Machine-learning estimates, not calculations

ML-HSE06 run on elemental silicon-I, N_{Si}–Ag_{Si} pair (remark: shallow levels aren't counted) finished: (0/1+) defect level above the top of the valence band = 0.19 eV
ML-HSE06 run on wurtzite zinc monoxide (space group P6₃mc, No. 186), Si_{Zn}–La_{Zn} pair finished: pairing energy (positive = bound) for (La_{Zn}–Si_{Zn})³⁺ from La_{Zn}¹⁺ + Si_{Zn}²⁺ = -0.81 eV
estimated HSE06 run on 4H-carborundum, S_{C}–Cl_{C} pair finished: pairing energy (positive = bound) for (Cl_{C}–S_{C})⁴⁺ from Cl_{C}²⁺ + S_{C}²⁺ = -1.61 eV
surrogate HSE06 run on carbon (space group Fd-3m, No. 227), Nᵢ–Sn_{C} pair (remark: shallow levels aren't counted) finished: (0/1+) defect level above the top of the valence band = 1.98 eV